* BaInAsO (No. 26), (130) facet, from the bulk band edges: ML-r²SCAN valence band maximum below the vacuum level 3.94 eV
* Zn2PO3N (No. 62), (121) facet, from the bulk band edges: ML-r²SCAN valence band maximum below the vacuum level 6.96 eV
* SrZnAsBr (No. 129), (100) facet, from the bulk band edges: ML-r²SCAN valence band maximum below the vacuum level 4.06 eV
* Mg9Zn3P6N2 (P42/nmc), (110) surface, from the bulk band edges: ML-HSE valence band maximum below the vacuum level 4.27 eV
* Zr2Y2O7 (No. 139), (112) facet, from the bulk band edges: ML-HSE valence band maximum below the vacuum level 6.45 eV
* Ga2O3 (No. 76), (102) facet, from the bulk band edges: ML-HSE valence band maximum below the vacuum level 8.82 eV
* CaSn4Se5 (No. 87), (112) facet, from the bulk band edges: ML-r2SCAN+rVV10 valence band maximum below the vacuum level 3.97 eV
* CuAlSe2 (No. 33), (100) facet, from the bulk band edges: ML-r²SCAN valence band maximum below the vacuum level 5.34 eV